Neural-network predictions for possibly hypothetical materials (not simulated directly)

[ML-r2SCAN meta-GGA] Ba₃Ta₂O₇ (Cmcm): bulk modulus = 138 GPa